ML estimates for known or invented materials (not calculations):

| formula | symmetry | method | result |
|---|---|---|---|
| Ta-Co-Rh compound Ta2CoRh5 | Pbam, no. 55 | ML-DFT-r2SCAN | current spin polarisation P -11 % |
| BiAs7Se4 | P1 | ML-r2SCAN+rVV10 | electron DOS mass m_de 0.7 m₀ |
| cesium bismuth sulfide (CsBiS2) | R-3m, no. 166 | ML-DFT-HSE06 | refractive index 2.6 |
| La4N2Se3 | C2/m | ML-DFT-r2SCAN | absolute infrared intensity of the most intense band 2952 km/mol |